# Learned estimates of DFT results for real and hypothetical materials (not first-principles results)

Q: What does ML-r2SCAN+rVV10 give for melt-quenched amorphous aluminum boron germanium oxide (B/(Al+B+Ge) = 0.38, Ge/(Al+B+Ge) = 0.08) (remark: a learned potential made the glass)?
A: The Young's modulus E is 100 GPa.

Q: What does ML-r2SCAN+rVV10 give for melt-quenched amorphous tantalum hafnium boron oxide (Hf/(Ta+Hf+B) = 0.39, B/(Ta+Hf+B) = 0.19) (remark: a learned potential made the glass)?
A: The Young's modulus E is 100 GPa.

Q: What does ML-r2SCAN+rVV10 give for melt-quenched amorphous Se-Ge-Te-S (25 at.% Ge, 18 at.% Te and 9 at.% S, balance Se) (remark: a learned potential made the glass)?
A: The Young's modulus E is 15.3 GPa.

Task: estimate the ML-r2SCAN+rVV10 result for melt-quenched amorphous bismuth niobium gallium aluminum oxide (Nb/(Bi+Nb+Ga+Al) = 0.34, Ga/(Bi+Nb+Ga+Al) = 0.1, Al/(Bi+Nb+Ga+Al) = 0.04) (remark: a learned potential made the glass).
Answer: Young's modulus E 59 GPa

Task: estimate the ML-DFT-r2SCAN result for amorphous Zr71Hf22S7 (remark: a learned potential made the glass; the modulus is about 15% above a fully relaxed glass's).
Answer: Young's modulus E 77 GPa

Q: What does ML-r2SCAN+rVV10 give for amorphous As59Al18Te23 (remark: a learned potential made the glass)?
A: The Young's modulus E is 33.5 GPa.

Q: What does ML-r2SCAN+rVV10 give for melt-quenched amorphous HfZrON (18.2 at.% Hf, 16.8 at.% Zr, 55.3 at.% O and 9.8 at.% N) (remark: a learned potential made the glass)?
A: The Young's modulus E is 151 GPa.

Q: What does ML-DFT-r2SCAN give for a-Fe-Nb-W (12 at.% Nb and 9 at.% W, balance Fe) (remark: a learned potential made the glass; the modulus is about 15% above a fully relaxed glass's)?
A: The Young's modulus E is 148 GPa.

Q: What does ML-r2SCAN+rVV10 give for melt-quenched amorphous gallium tin zinc oxide (Sn/(Ga+Sn+Zn) = 0.33, Zn/(Ga+Sn+Zn) = 0.29) (remark: a learned potential made the glass)?
A: The Young's modulus E is 117 GPa.

Task: estimate the ML-r2SCAN+rVV10 result for melt-quenched amorphous silicon titanium lanthanum zirconium oxide (Si0.77Ti0.12La0.07Zr0.04O1.965) (remark: a learned potential made the glass).
Answer: Young's modulus E 64 GPa

Task: estimate the ML-r2SCAN+rVV10 result for melt-quenched amorphous lanthanum niobium phosphorus oxide (Nb/(La+Nb+P) = 0.33, P/(La+Nb+P) = 0.22) (remark: a learned potential made the glass).
Answer: Young's modulus E 67 GPa

Q: What does ML-r2SCAN+rVV10 give for melt-quenched amorphous yttrium zirconium aluminum hafnium oxide (Zr/(Y+Zr+Al+Hf) = 0.2, Al/(Y+Zr+Al+Hf) = 0.15, Hf/(Y+Zr+Al+Hf) = 0.07) (remark: a learned potential made the glass)?
A: The Young's modulus E is 125 GPa.

Task: estimate the ML-r2SCAN+rVV10 result for amorphous Sb43Ge29Se28 (remark: a learned potential made the glass).
Answer: Young's modulus E 33.6 GPa

Task: estimate the ML-r2SCAN+rVV10 result for melt-quenched amorphous SiAlON (34.2 at.% Si, 2.2 at.% Al, 47.7 at.% O and 15.9 at.% N) (remark: a learned potential made the glass).
Answer: Young's modulus E 110 GPa

Task: estimate the ML-r2SCAN+rVV10 result for melt-quenched amorphous AlLaSiON (32.7 at.% Al, 8.4 at.% La, 3.1 at.% Si, 31.8 at.% O and 24 at.% N) (remark: a learned potential made the glass).
Answer: Young's modulus E 146 GPa

Task: estimate the ML-DFT-r2SCAN result for a-Ga-Si-Li (20 at.% Si and 13 at.% Li, balance Ga) (remark: a learned potential made the glass; the modulus is about 15% above a fully relaxed glass's).
Answer: Young's modulus E 75 GPa

Q: What does ML-r2SCAN+rVV10 give for melt-quenched amorphous SiBCaON (25.1 at.% Si, 11.7 at.% B, 5 at.% Ca, 29.1 at.% O and 29.1 at.% N) (remark: a learned potential made the glass)?
A: The Young's modulus E is 115 GPa.

Task: estimate the ML-r2SCAN+rVV10 result for melt-quenched amorphous aluminum zirconium tantalum oxide (Zr/(Al+Zr+Ta) = 0.24, Ta/(Al+Zr+Ta) = 0.04) (remark: a learned potential made the glass).
Answer: Young's modulus E 150 GPa

Task: estimate the ML-r2SCAN+rVV10 result for melt-quenched amorphous ZnBON (36.6 at.% Zn, 11.6 at.% B, 47.7 at.% O and 4.1 at.% N) (remark: a learned potential made the glass).
Answer: Young's modulus E 82 GPa

Q: What does ML-DFT-r2SCAN give for a-Zr-Cu-Au (34 at.% Cu and 19 at.% Au, balance Zr) (remark: a learned potential made the glass; the modulus is about 15% above a fully relaxed glass's)?
A: The Young's modulus E is 80 GPa.

Task: estimate the ML-r2SCAN+rVV10 result for melt-quenched amorphous LaZrON (25.5 at.% La, 12.6 at.% Zr, 58.8 at.% O and 3.1 at.% N) (remark: a learned potential made the glass).
Answer: Young's modulus E 91 GPa

Task: estimate the ML-DFT-r2SCAN result for amorphous Pd33Zr33Ti18Mg16 (remark: a learned potential made the glass; the modulus is about 15% above a fully relaxed glass's).
Answer: Young's modulus E 77 GPa

Q: What does ML-r2SCAN+rVV10 give for amorphous Zn75Ga16Sn9 oxide (remark: a learned potential made the glass)?
A: The Young's modulus E is 99 GPa.

Task: estimate the ML-r2SCAN+rVV10 result for melt-quenched amorphous gallium tin magnesium oxide (Ga0.81Sn0.1Mg0.09O1.505) (remark: a learned potential made the glass).
Answer: Young's modulus E 122 GPa